Machine-learning estimates for real and hypothetical materials.

[ML-r²SCAN+rVV10] amorphous Si47Al29Ba24 oxide (remark: a learned potential made the glass): Young's modulus of elasticity = 63 GPa
[ML-DFT-r2SCAN] Pd5O3Bi (P-3m1, #164): estimated electronic band gap = 0.00 eV
[ML-HSE06 on a learned potential's paths] Sc2S3 (Fddd), Sc migration by the interstitial mechanism, charge: 3, path: the easiest: migration barrier = 2.14 eV
[ML-DFT-HSE06] La4Si2O7Se3 (I41/amd), Al on La's site (remark: further charges may be stable): transition level ε(0/−) measured from the VBM = 2.28 eV
[ML-DFT-r2SCAN] Si3Li (Pm-3m, #221) (remark: without LO-TO splitting): highest phonon wavenumber at q = 0 (without LO–TO splitting) = 441 cm⁻¹
[an ML model of a dielectric-dependent hybrid+SOC] La0.5Bi0.5Al0.25Sc0.75O3/SrTiO3 heterostructure, coherently strained to (001)-oriented SrTiO3 (remark: this method failed a lab check): valence band offset (La0.5Bi0.5Al0.25Sc0.75O3 relative to SrTiO3) = 0.65 eV
[ML-DFT-r2SCAN] MnAl8 (I4/mmm, #139): modulus of rigidity = 43.0 GPa
[ML-DFT-r2SCAN] glassy Al2O3-SnO2-ZnO (33.3 mol% ZnO and 28.2 mol% Al2O3, balance SnO2) (remark: a learned potential made the glass): static k value = 11.8